Predictions of a model fitted to DFT (not first-principles results)

Task: estimate the ML-PBEsol+U result for BiSrAsS$_4$ (space group No. 1).
Answer: clamped-ion dielectric permittivity ε(∞) 7.80

Task: estimate the ML-r2SCAN result for CsRbGeTeS$_2$ (space group No. 12).
Answer: high-frequency dielectric constant ε$_∞$ (r2SCAN) 3.86

Q: What does ML-r2SCAN give for CaCuScSe3 (space group P21/m)?
A: The clamped-ion dielectric permittivity ε(∞) is 7.73.

Task: estimate the ML-HSE06 result for lithium stannate (space group No. 15).
Answer: clamped-ion dielectric permittivity ε(∞) 3.37

Q: What does ML-r2SCAN give for Li$_2$Tl$_2$GeTe$_4$ (space group No. 72)?
A: The high-frequency dielectric constant ε$_∞$ (r2SCAN) is 9.4.

Task: estimate the ML-HSE06 result for BeZnS$_2$ (space group No. 31).
Answer: clamped-ion dielectric permittivity ε(∞) 5.06

Q: What does ML-r2SCANh give for SrMg$_3$GeN$_4$ (space group No. 8)?
A: The clamped-ion dielectric permittivity ε(∞) is 4.93.

Q: What does ML-r2SCANh give for Sm$_2$O$_2$(O$_2$) (space group No. 12)?
A: The clamped-ion dielectric permittivity ε(∞) is 3.84.

Q: What does ML-HSE06 give for Sc$_3$Cu$_5$Bi$_6$Ir$_2$S$_{19}$ (space group No. 139)?
A: The clamped-ion dielectric permittivity ε(∞) is 10.9.

Task: estimate the ML-r2SCAN result for ScNbO4 (space group R-3).
Answer: clamped-ion dielectric permittivity ε(∞) 4.34

Task: estimate the ML-r2SCAN result for CdZn$_2$O$_3$ (space group No. 9).
Answer: clamped-ion dielectric permittivity ε(∞) 5.37

Task: estimate the ML-r2SCAN result for Al2HfS5 (space group Cmcm).
Answer: high-frequency dielectric constant ε$_∞$ (r2SCAN) 6.07